Surrogate-model predictions

Calculations on a complex of Li in place of one Ga atom and Se substituting for O in β-Ga2O3 with surrogate HSE06 yield a fixed-charge binding energy (q = +2) of 3.98 eV.